Learned estimates of DFT results for known or invented materials.

ML-r2SCAN+U predicts that triclinic CsMn(CO3)2 in P-1 has a bulk modulus of 45 GPa. ML-r2SCAN meta-GGA gives tetragonal Al3V15Cr16Ge5Ru in I-4m2 a bulk modulus of 135 GPa. ML-r2SCAN meta-GGA predicts that Hf4Li3P8 in P-4m2 has a bulk modulus of 105 GPa. ML-r2SCAN+rVV10 gives triclinic C3H4KN3OS3 in P1 a bulk modulus of 17 GPa.